Surrogate-model predictions for materials that may not exist (not first-principles results).

(121)-oriented MgCaO2 surface [Pnma], from the bulk band edges | ML-r²SCAN | IP: 5.83 eV
(010)-oriented BiSbO4 surface [Pnna], from the bulk band edges | ML-HSE06 | IP: 6.26 eV
(01-1)-oriented V3IrO9 surface [P-1], from the bulk band edges | ML-r²SCAN | IP: 6.84 eV
(010)-oriented Nb2Ti3Ba4O15 surface [P-1], from the bulk band edges | ML-r²SCAN | IP: 5.77 eV
(001)-oriented GdOF surface [P4/nmm], from the bulk band edges | ML-HSE06 | IP: 8.14 eV
Nb4Sn2Ge2O17 [C2/m], (001) surface, from the bulk band edges | ML-r²SCAN | IP: 6.16 eV
(100)-oriented Mg2MnO4 surface [Fd-3m], from the bulk band edges | ML-r2SCAN+U | IP: 7.20 eV
(100)-oriented alpha-Mn2GeO4 surface, from the bulk band edges | ML-HSE06 | IP: 5.32 eV
(110)-oriented Ga2MgCaPN5 surface [I4122], from the bulk band edges | ML-r²SCAN | IP: 4.28 eV
(103)-oriented MnCd4Te5 surface [I-4], from the bulk band edges | ML-r²SCAN | IP: 5.58 eV
(001)-oriented Au2S3O12 surface [C2/c], from the bulk band edges | ML-HSE06 | IP: 9.51 eV
Ca3Se2S [P-3m1], (10-12) surface, from the bulk band edges | ML-r2SCAN+rVV10 | IP: 4.91 eV
(11-20)-oriented Sc2GeTe3Se surface [R3m], from the bulk band edges | ML-HSE06 | IP: 5.10 eV
(001)-oriented CrLiGe2O6 surface [Pmmn], from the bulk band edges | ML-r2SCAN+U | IP: 6.41 eV
(001)-oriented Pt6AgCu2S12 surface [P2/m], from the bulk band edges | ML-HSE06 | IP: 5.31 eV
(0001)-oriented Sb6VF12 surface [R-3], from the bulk band edges | ML-r²SCAN | IP: 4.33 eV